Q: What does ML-r2SCAN+rVV10 give for triclinic Nb3Al4VTe4O12 (001) in P-1, no. 2?
A: The E_vac − E_VBM is 5.37 eV.

Task: estimate the ML-r2SCAN+rVV10 result for the (110) surface of NH4SrF3 in P-4m2.
Answer: E_vac − E_VBM 7.44 eV

Q: What does ML-r2SCAN meta-GGA give for monoclinic SrZn3GeN4 (112) in Cm, no. 8?
A: The E_vac − E_VBM is 4.35 eV.

Q: What does ML-r2SCAN meta-GGA give for tetragonal Mg2SiS4 (110) in I-4, no. 82?
A: The E_vac − E_VBM is 6.54 eV.

Q: What does ML-r2SCAN+rVV10 give for tetragonal MgZnBe2Se4 (110) in I-4, no. 82?
A: The E_vac − E_VBM is 6.27 eV.

Q: What does ML-r2SCAN+rVV10 give for orthorhombic AgBS2 (320) in Pna21, no. 33?
A: The E_vac − E_VBM is 5.87 eV.

Task: estimate the ML-r2SCAN+rVV10 result for trigonal CdSe (01-12) in P3221, no. 154.
Answer: E_vac − E_VBM 5.86 eV

Q: What does ML-GGA-PBEsol give for orthorhombic Lu2OCl4 (010) in Pnna, no. 52?
A: The E_vac − E_VBM is 7.88 eV.

Q: What does ML-r2SCAN meta-GGA give for the (010) surface of RbNaVAgO4 in Cm?
A: The E_vac − E_VBM is 4.98 eV.

Q: What does ML-r2SCAN meta-GGA give for the (10-10) surface of Ra3NiRu2O9 in P63/mmc?
A: The E_vac − E_VBM is 3.54 eV.

Task: estimate the ML-r2SCAN meta-GGA result for hexagonal CaF2 (11-24) in P63/mmc, no. 194.
Answer: E_vac − E_VBM 7.55 eV

Q: What does ML-r2SCAN meta-GGA give for orthorhombic HfPN3 (110) in Pnma, no. 62?
A: The E_vac − E_VBM is 6.14 eV.

Q: What does ML-r2SCAN meta-GGA give for monoclinic Sr3ZrSi2O9 (10-2) in P21/c, no. 14?
A: The E_vac − E_VBM is 5.19 eV.

Q: What does ML-r2SCAN meta-GGA give for trigonal LaWAsO6 (01-12) in P3121, no. 152?
A: The E_vac − E_VBM is 6.81 eV.

Q: What does ML-r2SCAN+rVV10 give for rhombohedral NaMgScTe3 (11-23) in R3m, no. 160?
A: The E_vac − E_VBM is 5.06 eV.

Task: estimate the ML-r2SCAN meta-GGA result for cubic Pr2Os2O7 (110) in Fd-3m, no. 227 (remark: 4f levels left out).
Answer: E_vac − E_VBM 3.73 eV

Task: estimate the ML-r2SCAN+rVV10 result for monoclinic Cs2Rb3H5 (31-1) in C2/m, no. 12.
Answer: E_vac − E_VBM 3.38 eV

Task: estimate the ML-r2SCAN+rVV10 result for the (001) surface of YO(OH) in P21/m.
Answer: E_vac − E_VBM 4.78 eV

Task: estimate the ML-r2SCAN meta-GGA result for tetragonal Li6MoN4 (101) in P42/nmc, no. 137.
Answer: E_vac − E_VBM 3.91 eV

Q: What does ML-r2SCAN meta-GGA give for rhombohedral MnN2Cl2 (01-18) in R-3c, no. 167?
A: The E_vac − E_VBM is 6.62 eV.

Q: What does ML-r2SCAN meta-GGA give for orthorhombic Er2SiO4S (100) in Cmce, no. 64 (remark: 4f levels left out)?
A: The E_vac − E_VBM is 6.42 eV.

Task: estimate the ML-r2SCAN meta-GGA result for the (023) surface of K3IO5 in Cmcm.
Answer: E_vac − E_VBM 4.18 eV

Task: estimate the ML-r2SCAN meta-GGA result for orthorhombic LiB3S3N2 (001) in Pnma, no. 62.
Answer: E_vac − E_VBM 5.79 eV

Task: estimate the ML-r2SCAN meta-GGA result for the (010) surface of Cs3NaLi2Te2S in Cmcm.
Answer: E_vac − E_VBM 2.79 eV